Estimated by a model fitted to DFT

Task: estimate the ML-estimated HSE06 result for the nearest-neighbour configuration of Si on the O sublattice and Mo at a site normally held by Hf in m-HfO2.
Answer: energy gain upon Mo_Hf(+1) + Si_O(+1) → Mo_Hf–Si_O(+2) 1.44 eV

Q: What does estimated r2SCAN give for Re interstitial [+1] in Al2O3 (θ-phase)?
A: The rate-limiting migration barrier is 0.98 eV.